# ML estimates

Calculations on the (101̄4) facet of rhombohedral FeSn₂Bi [R3m, rhombohedral] with ML-r2SCAN+rVV10 yield a surface formation energy of 0.60 J/m2.
With ML-r2SCAN with HSE06's shift, we obtain for amorphous Si50Ta44Hf6 oxide (remark: a learned potential made the glass; this method failed a lab check) an estimated band gap energy by the Tauc method of 5.11 eV.
With ML-r2SCAN with HSE06 band edges, we obtain for TiOs on AlGaN2(000-1) (remark: this method failed a lab check) a barrier height Φ_Bn of 1.87 eV.
Calculations on the junction between GaSb and ZnMgTe (Zn content 37.5%) (substrate: CdTe(001)) with ML-HSE06 + SOC (remark: this method failed a lab check) yield an electron barrier from GaSb into Zn₀.₃₇₅Mg₀.₆₂₅Te of 0.99 eV.
With ML-r2SCAN+rVV10, we obtain for orthorhombic Sr₂In₂S₃ [Cmcm, orthorhombic] an ω_p of 1.56 eV.
With ML-r2SCAN+rVV10 with HSE06 band edges, we obtain for Pm-3m Ti3AlN(111) on Cc Cu2SiS3(010) (remark: this method failed a lab check) a barrier height Φ_Bn of 1.15 eV.
Calculations on a Mg₂V₂O₇(001) [P1̄]/AlSb(110) [F4̄3m] stack with ML-r2SCAN+rVV10 (remark: this method failed a lab check) yield a work of separation of 0.64 J/m2.
Calculations on Nb(110) deposited on SrSnO₃(001) (orthorhombic perovskite type) with ML-r2SCAN+rVV10 (remark: this method failed a lab check) yield a work of separation of 3.58 J/m2.
Calculations on La4PtO8 [Cmmm] with ML-r2SCANh yield a static k value of 18.4.
Calculations on the largely disordered Hf₃Cr/a-ZrO₂ interface, with 4.5 O/nm² at the interface with ML-DFT-r2SCAN (remark: a learned potential made the glass; this method failed a lab check) yield a metal gate effective work function of 3.53 eV.
Calculations on tetragonal GaTiSbO₆ [P4₂nm, tetragonal] with ML-DFT (LDA) yield a K_0 of 229 GPa.
With ML-DFT-r2SCAN, we obtain for orthorhombic Y₂RuRhGe₂ [Pmc2₁, orthorhombic] an estimated bandgap energy of 0.00 eV.
Calculations on GaMg2O6 [Pm] with ML-r2SCAN+U yield an estimated bandgap energy of 2.08 eV.
With ML-r2SCAN+rVV10, we obtain for Zn(0001) deposited on MgO(001) (rock salt type) (remark: this method failed a lab check) a work of separation of 0.57 J/m2.
Calculations on orthorhombic Y₅AuSe₄ [Immm, orthorhombic] with ML-DFT-HSE06 yield an estimated bandgap energy of 0.00 eV.
With ML-DFT-r2SCAN, we obtain for tetragonal Sc₂PtAl₈ [P4/mmm, tetragonal] an ω_p of 4.75 eV.